Estimates, from a fitted model

# ML-estimated band-gap energy [eV]; ML-estimated average volume per atom [Å³/atom]; ML-estimated Debye temperature θ_D [K]; ML-estimated enthalpy of formation ΔH_f [eV/atom]; ML-estimated thermal conductivity [W m⁻¹ K⁻¹]
Zn$_{0.93}$Mn$_{0.07}$Te = 2.3 28.2 215 -0.58 5.1
In$_{0.02}$Ga$_{0.98}$GeTe$_{3}$ = 0.9 29.9 178 -0.27 0.94
ScAgTe2 = 0.79 26.8 184 -0.92 1.00
EuAlMgSe4 = 2.0 25.8 217 -1.54 1.51
Sm$_{1.9}$Sc$_{0.1}$S$_{3}$ = 2.4 22.5 297 -2.33 1.34
Br1 F1 Hg1 = 3.0 21.5 136 -1.07 0.66
Ba3P3O10F (Pca21) = 7.2 15.85 357 -3.18 1.46
Rb$_{2}$In$_{0.02}$Ga$_{1.98}$Te$_{5}$ = 1.3 36.1 143 -0.73 0.68
In6 Mg1 Sb10 = 0.36 30.7 188 -0.15 2.55
Ag2 Si2 Sr3 Te8 = 1.4 30.9 171 -0.85 0.56
Mg2 O2 Se2 Si1 = 4.3 17.38 382 -2.12 2.45
O9 Pb2 Ta2 V1 = 2.7 13.53 312 -2.46 1.15
orthorhombic Pr$_{0.9}$Sm$_{0.1}$AlO$_{3}$ (Pnma) = 5.9 10.85 589 -3.69 5.5
Sn$_{0.93}$Al$_{0.07}$O$_{2}$ = 4.0 11.67 551 -2.04 43.1
Al1 K1 Se3 Zn1 = 3.2 26.7 206 -1.19 1.13
NaZn4In5Te12 = 1.5 32.2 167 -0.50 1.22
NAs2 = 1.3 18.45 294 0.15 9.1
Ga1 Li5 S4 = 3.9 17.03 417 -1.40 3.97
Ba$_{0.2}$Cs$_{2}$F$_{6}$Pd$_{0.8}$ = 2.7 20.4 157 -2.43 0.77
B1 Se1 Si1 = 2.1 17.46 382 -0.38 42.1
Ge1 Hg1 Li1 Mn1 S4 = 2.4 22.1 245 -0.77 1.11
Co1 S6 Ta2 = 0.79 18.97 253 -0.96 7.7
Ag$_{0.55}$Ga$_{0.69}$Si$_{0.31}$S$_{2}$ = 3.2 21.1 270 -0.75 0.76
Mg1 O1 S1 Sr1 = 4.2 18.43 383 -2.56 3.87
LiFe$_{0.85}$Ga$_{0.15}$P$_{2}$O$_{7}$ = 2.7 11.62 541 -2.40 3.95
CsNiI$_{2.85}$Cl$_{0.15}$ = 1.5 36.5 117 -0.92 0.52
As1 Bi1 Se2 Te1 = 0.34 27.5 183 -0.20 0.67
Co(IO3)3 = 3.1 14.57 254 -0.49 1.55
Te2Fe0.5Os0.5 = 0.24 21.6 319 -0.20 3.21
LiSiCu3Te4 = 1.6 24.6 214 -0.32 1.84
CsAu$_{0.94}$B$_{0.06}$F$_{6}$ = 3.1 17.59 138 -1.66 0.95
tetragonal Cd$_{2.55}$Mg$_{0.45}$As$_{2}$ (I4$_{1}$/acd) = 0.40 24.2 198 -0.24 1.41